Estimates, from a fitted model

Columns: ML-estimated lattice parameter [Å]; ML-estimated thermal conductivity [W/(m K)]; ML-estimated mean atomic volume [Å³]
CuSiH2S4 (R-3, no. 148) = 7.52 2.06 17.8
CeB2Te2C (I4/mmm, no. 139) = 4.851 4.46 19.4
BaCaSe2 (R-3m, no. 166) = 4.610 3.54 31
PdTe0.97Si0.03 (P63/mmc, no. 194) = 4.665 13.5 21
YbAu4.17Al8Si0.83 (P4/mmm, no. 123) = 5.918 19.9 17.5
K4Re2Br10O (I4/mmm) = 10.49 0.51 31
TmNi4Ga (P6/mmm) = 5.303 17.4 13.7
BaCa3Gd4O12 (R32, no. 155) = 6.96 2.08 15.1
ZrS0.4Te1.6 (P-3m1) = 3.892 2.50 28
Na2HfSi3O9 (P63/m, no. 176) = 7.95 2.64 12.7
ScNiAu (F-43m, no. 216) = 4.851 27.7 16.0
K4Mo2Cl10O (I4/mmm, no. 139) = 8.54 0.88 26
Gd2CrPO7 (Fd-3m, no. 227) = 8.46 3.14 11.7
Sr3NiIrSe6 (R-3c, no. 167) = 11.42 0.71 24
AsC2 (Fm-3m, no. 225) = 5.353 49.3 14.0
Ca0.7Nd1.3FeO4 (I4/mmm, no. 139) = 4.604 3.53 12.7
TaPdH3 (Pm-3m, no. 221) = 3.956 24.0 8.1
FeN2 (P6222) = 3.899 39.9 8.1
K3GdBr6 (R-3, no. 148) = 10.01 0.88 36
TbInIr (P-62m, no. 189) = 7.61 12.7 21
PrFeAsN (P4/nmm, no. 129) = 3.842 4.84 17.0
V3YO (Pm-3m, no. 221) = 4.072 9.5 14.5
Al1.8Fe0.2O3 (R-3c, no. 167) = 5.740 11.3 9.0
Cs3FeF7 (P4/mbm) = 8.74 0.87 20